Estimated by a model fitted to DFT

With ML-r2SCAN+rVV10, we obtain for hexagonal Ta₂GaC (0001)/hexagonal Pd₂Si (0001) an ideal work of separation of 4.6 J m-2. With ML-r2SCAN+rVV10, we obtain for hexagonal LaZn₅ (112̄1)/W (100) [Im3̄m] an ideal work of separation of 3.7 J m-2. With ML-r2SCAN+rVV10, we obtain for cubic Ni (100)/cubic GaSb (100) (remark: this method failed a lab check: work of separation) an ideal work of separation of 2.6 J m-2. Calculations on rhombohedral Ti₅Al₂C₃ (0001)/orthorhombic ZrO₂ (110) with ML-r2SCAN+rVV10 (remark: this method failed a lab check: work of separation) yield an ideal work of separation of 2.8 J m-2. With ML-r2SCAN+rVV10, we obtain for cubic YPt₃ (100)/hexagonal Co (101̄1) an ideal work of separation of 3.9 J m-2. With ML-r2SCAN+rVV10, we obtain for Zr(0001) on Al2O3(0001) (corundum structure) (remark: this method failed a lab check: a work of adhesion's change between two substrates) an ideal work of separation of 2 J m-2. Calculations on hexagonal YB₂ (101̄1)/monoclinic InNbO₄ (111̄) with ML-r2SCAN+rVV10 (remark: this method failed a lab check: work of separation) yield an ideal work of separation of 2.2 J m-2. Calculations on cubic RuS₂ (100)/orthorhombic SiS₂ (010) with ML-r2SCAN+rVV10 yield an ideal work of separation of 0.8 J m-2. Calculations on hexagonal Pd₂Ge (112̄1)/orthorhombic Ag₃Sn (021) with ML-r2SCAN+rVV10 yield an ideal work of separation of 2 J m-2. Calculations on hexagonal WC (101̄0)/cubic TbTe (100) with ML-r2SCAN+rVV10 yield an ideal work of separation of 2 J m-2. Calculations on tetragonal CuAu (101)/cubic LaZn (110) with ML-r2SCAN+rVV10 yield an ideal work of separation of 2.5 J m-2. With ML-r2SCAN+rVV10, we obtain for AgMg (110) on top of TaN-terminated Ta₂N (1̄21̄1) (ε-Fe2N structure) (remark: this method has passed no lab check, and failed one on pairs that react) an ideal work of separation of 2.3 J m-2.